# Predictions of a model fitted to DFT for possibly hypothetical materials (not calculations)

GdPO3F·3H2O [P-1], (11-1) facet, from the bulk band edges; ML-r²SCAN+U+rVV10; ionization energy 7.51 eV
Mg$_2$In$_2$S$_5$(0001) surface [P$\bar{3}$m1, No. 164], from the bulk band edges; ML-r2SCAN; ionization energy 5.69 eV
Rb$_2$Pb$_2$Se$_3$(1 0 0) surface [C2/c, No. 15], from the bulk band edges; ML-HSE06; ionization energy 4.14 eV
TlBO$_2$(11$\bar{2}$6) surface [R$\bar{3}$c, No. 167], from the bulk band edges; ML-HSE06; ionization energy 6.01 eV
K$_2$Y$_2$ZrS$_6$(1 1 0) surface [C2/m, No. 12], from the bulk band edges; ML-r²SCAN+rVV10; ionization energy 5.35 eV
RbNaAgSeCl(0 1 0) surface [Cmc2$_1$, No. 36], from the bulk band edges; ML-HSE06; ionization energy 3.72 eV
Tl$_2$HfSe$_3$(1 0 $\bar{1}$) surface [P2$_1$/m, No. 11], from the bulk band edges; ML-r²SCAN+rVV10; ionization energy 4.34 eV
LaO(OH) [P2$_1$/m, No. 11], (1 0 1) facet, from the bulk band edges; ML-r2SCAN; ionization energy 5.35 eV
Ba2Sr2ZrGe2O11 [Pnma], (101) surface, from the bulk band edges; ML-HSE06; ionization energy 5.79 eV
GdAgO$_2$(0001) surface [P6$_3$/mmc, No. 194], from the bulk band edges; ML-r2SCAN; ionization energy 4.04 eV
Ca$_2$NF(0 0 1) surface [I4$_1$/amd, No. 141], from the bulk band edges; ML-r2SCAN; ionization energy 2.90 eV
SrBi$_2$Te$_4$(01$\bar{1}$5) surface [R$\bar{3}$m, No. 166], from the bulk band edges; ML-HSE06; ionization energy 4.98 eV
B2 SrO(2 1 1) surface, from the bulk band edges; ML-HSE06; ionization energy 3.99 eV
Ca$_4$N$_2$S(1 3 1) surface [Cmcm, No. 63], from the bulk band edges; ML-HSE06; ionization energy 3.18 eV
K$_3$Sc$_2$Ge$_2$Au$_3$S$_{10}$(1 0 $\bar{1}$) surface [P2$_1$, No. 4], from the bulk band edges; ML-r²SCAN+rVV10; ionization energy 5.22 eV
Ba3W2S9 [R-3c], (10-11) surface, from the bulk band edges; ML-HSE06; ionization energy 6.05 eV
Cs2WOF5 [I4mm], (101) surface, from the bulk band edges; ML-HSE06; ionization energy 4.87 eV
Sr$_{10}$Y$_2$Se$_5$S$_8$(1 0 5) surface [I4/mmm, No. 139], from the bulk band edges; ML-r2SCAN; ionization energy 4.66 eV
CaMgMo$_6$S$_8$(0 1 $\bar{1}$) surface [P1, No. 1], from the bulk band edges; ML-HSE06; ionization energy 5.31 eV
Li$_2$FeAlO$_4$(1 1 0) surface [Pmn2$_1$, No. 31], from the bulk band edges; ML-HSE06; ionization energy 6.62 eV
Ca$_2$P$_2$Te$_6$(1 0 0) surface [P2$_1$/c, No. 14], from the bulk band edges; ML-HSE06; ionization energy 5.55 eV
Cs$_2$Gd$_4$Cu$_4$S$_9$(1 1 1) surface [C2/m, No. 12], from the bulk band edges; ML-r²SCAN+rVV10; ionization energy 4.16 eV
BiInO$_4$(1 1 0) surface [P2/c, No. 13], from the bulk band edges; ML-HSE06; ionization energy 8.51 eV
AgAl$_5$Te$_8$(2 0 $\bar{1}$) surface [C2, No. 5], from the bulk band edges; ML-r²SCAN+rVV10; ionization energy 5.26 eV